Properties predicted by machine learning (not calculations):

an ML model of a dielectric-dependent hybrid + spin-orbit coupling run on interface of LaScO3 with Sr0.5Ba0.5TiO3, strained to KTaO3 (001) (remark: this method failed a lab check) finished: valence band offset of LaScO3 with respect to Ba0.5Sr0.5TiO3 = -0.3 eV
ML-r2SCAN with HSE06's shift run on amorphous Si50Sn38W12 oxide (remark: a learned potential made the glass; this method failed a lab check) finished: estimated optical band gap (Tauc) = 4.1 eV
ML-r2SCAN+rVV10 run on amorphous niobium zirconium oxide (Nb0.84Zr0.16O2.42) (remark: a learned potential made the glass) finished: E = 74 GPa
ML-r2SCAN+rVV10 with HSE06 band edges run on Imm2 Cu2SnTe3(010) on Fd-3m Ca2Nb2O7(110) (remark: this method failed a lab check) finished: barrier height ΦBn = 0.9 eV
ML-DFT (r2SCAN) run on GaCs2ICl4 (Pm), (010) surface plane finished: ionization potential = 6.3 eV
ML-DFT (r2SCAN) run on Tl2Au3Pr (P63/mmc) (remark: 4f levels left out) finished: estimated band gap = 0.0 eV
ML-r2SCAN+rVV10 run on CrB6H16 (P-1) (remark: without LO-TO splitting) finished: highest optical phonon frequency at Γ = 2738 cm^-1
an ML model of the study of adsorption in HSE06 (starting from r2SCAN's structures) run on InTa11Si24 (C2), (100) surface plane finished: H adsorption energy (HSE06) = -0.5 eV